Surrogate-model predictions

Migration of interstitial tantalum in CdTe (F-43m) (zinc-blende, charge +2) was studied in ML-predicted r2SCAN, where its kinetic barrier to long-range diffusion equals 1.24 eV.
Within estimated HSE06, a complex of Li at an Al site and a P_O substitution in α-Al2O3 is found to have a binding energy with the Fermi level at the conduction band's bottom of -0.84 eV.
A Zr_B substitution beside bromine substituting for nitrogen in h-BN was studied in ML-estimated HSE06 (remark: shallow levels aren't counted), where its ε(0/-1) − E_V equals 4.59 eV.
A nearest-neighbor pair of a F atom at an interstitial site and a Co interstitial in α-GaN was studied in surrogate HSE06, where its complex binding energy for total charge 0 equals 0.9 eV.
Within estimated HSE06, Na on the Zn sublattice and Mg occupying one Zn site on neighbouring sites in zinc-blende ZnSe is found to have a binding energy of the -1 complex of 0.02 eV.
The 1NN complex of an extra Cr atom between lattice sites with O substituting for Si in diamond cubic Si (Fd-3m) was studied in surrogate HSE06, where its pair binding energy (O_Si(-1) + Cr_i(+1) → O_Si–Cr_i(0)) equals 2.12 eV.
Ni at an interstitial site adjacent to a single Nb atom replacing W in 2H-WSe2 was studied in ML-HSE06 (remark: shallow levels aren't counted), where its ε(0/-1) referenced to the valence band edge equals 1.23 eV.
The -1 state of interstitial As atoms in GeO2 (rutile) was studied in ML-HSE06, where its kinetic barrier to long-range diffusion equals 1.11 eV.
Within estimated HSE06, the Ti_Sr substitutional defect and substitutional B on the Ti site side by side in tetragonal SrTiO3 is found to have a reaction energy gain for B_Ti(+1) + Ti_Sr(+2) → B_Ti–Ti_Sr(+3) of 0.34 eV.
Within surrogate HSE06, the nearest-neighbour pair of the Zr_Hf substitutional defect and the Li_Hf substitutional defect in monoclinic HfO2 (P21/c) is found to have an energy released by the reaction Li_Hf(-3) + Zr_Hf(0) → Li_Hf–Zr_Hf(-3) of 0.09 eV.
Within surrogate HSE06, the O vacancy beside Ga replacing a Be atom in wurtzite BeO (remark: shallow levels aren't counted) is found to have a thermodynamic charge transition level (-2/-3) from the valence band of 8.26 eV.
Within estimated HSE06, an As atom occupying a Ga site paired with interstitial Co in beta-Ga2O3 is found to have a binding energy (positive if they attract) (As_Ga(+1) + Co_i(+1) → As_Ga–Co_i(+2)) of -0.16 eV.